crystal	functional	remark	work of interfacial separation per unit area [J/m2]
Ag(111)/Ti-terminated 211 MAX-structured Ti2AlC(0001)	ML-r2SCAN+rVV10	this method failed a lab check	3.3
Ca(001)/rhombohedral trifluoride-structured AlF3(11−20)	ML-r2SCAN+rVV10	this method failed a lab check	1.1
Ru(0001)/tungsten carbide-structured MoC(10−10)	ML-r2SCAN+rVV10	this method failed a lab check	5.5
Al(111) on TiN(110) (rock salt structure)	ML-r2SCAN+rVV10	this method failed a lab check	2.7
CoAl(110) on LiTaO3(11−20) (lithium niobate structure)	ML-r2SCAN+rVV10	this method failed a lab check	1.6
Al3Sc(111)/Pb-terminated tetragonal perovskite-structured PbTiO3(100)	ML-r2SCAN+rVV10	this method failed a lab check	0.8
Al3Sc(111)/V-terminated A15-structured V3Si(001)	ML-r2SCAN+rVV10	this method failed a lab check	3.2
Bi(0001) on Mo2C(111) (ζ-Fe2N structure)	ML-r2SCAN+rVV10	this method failed a lab check	1.9
Pt3Sn(111) on Si2N2O(110) (sinoite structure)	ML-r2SCAN+rVV10	this method failed a lab check	1.9
Nb(110)/fluorite-structured CdF2(110)	ML-r2SCAN+rVV10	this method failed a lab check	2.2
Ba(110)/rhombohedral oxyfluoride-structured YOF(0001)	ML-r2SCAN+rVV10	this method failed a lab check	0.4
NiAl(110) on YF3(010) (β-YF3 structure)	ML-r2SCAN+rVV10	this method failed a lab check	0.3
AgMg(110)/antifluorite-structured Na2O(110)	ML-r2SCAN+rVV10	this method failed a lab check	1.1
Au(001)/Sr-terminated cubic perovskite-structured SrVO3(001)	ML-r2SCAN+rVV10	this method failed a lab check	1.2
RuAl(110) on Si-ended RuSi(111) (caesium chloride structure)	ML-r2SCAN+rVV10	this method failed a lab check	3.7
AgMg(110)/Ga2O3(01−12) (corundum type)	ML-r2SCAN+rVV10	this method failed a lab check	1.8
Au(111)/Fe2P-structured Pd2Si(10−11)	ML-r2SCAN+rVV10	this method failed a lab check	2.3
V(110)/delafossite-structured PtCoO2(01−12)	ML-r2SCAN+rVV10	this method failed a lab check	4.5
Ru(0001) on OsB2(110) (ruthenium diboride structure)	ML-r2SCAN+rVV10	this method failed a lab check	4.8
Pt(001) on Ga-ended Ti2GaC(0001) (211 MAX structure)	ML-r2SCAN+rVV10	this method failed a lab check	4.8
Cd(0001)/Si-terminated caesium chloride-structured RuSi(111)	ML-r2SCAN+rVV10	this method failed a lab check	1.6
Ni(111) on WB(112) (α-MoB structure)	ML-r2SCAN+rVV10	this method failed a lab check	4.5
Cr(110)/olivine-structured Mg2SiO4(100)	ML-r2SCAN+rVV10	this method failed a lab check	1.2
Re(0001)/Co2Si-structured Ni2Si(100)	ML-r2SCAN+rVV10	this method failed a lab check	4.4
Sb(0001)/scheelite-structured BaWO4(001)	ML-r2SCAN+rVV10	this method failed a lab check	0.3
Rh(111) on LiNbO3(11−20) (lithium niobate structure)	ML-r2SCAN+rVV10	this method failed a lab check	1.4
Al(111)/rock salt-structured HfN(110)	ML-r2SCAN+rVV10	this method failed a lab check	2.9
Cu3Au(111)/spinel-structured MgGa2O4(001)	ML-r2SCAN+rVV10	this method failed a lab check	0.8
Ru(0001) on YF3(001) (β-YF3 structure)	ML-r2SCAN+rVV10	this method failed a lab check	0.8
Sr(111)/TiSi2(010) (C49 type)	ML-r2SCAN+rVV10	this method failed a lab check	1.8
Fe(110) on TaB(101) (CrB structure)	ML-r2SCAN+rVV10	this method failed a lab check	4.5
RuAl(110)/Ga-terminated 211 MAX-structured Ti2GaC(0001)	ML-r2SCAN+rVV10	this method failed a lab check	3.8